{"formula": "Ti2Ga3 on AlN(0001)", "xc": "ML-r²SCAN", "interface energy [J/m²]": 2.05}
{"formula": "interface between LaPt2 and InGaP2(110)", "xc": "ML-r²SCAN", "interface energy [J/m²]": 0.13}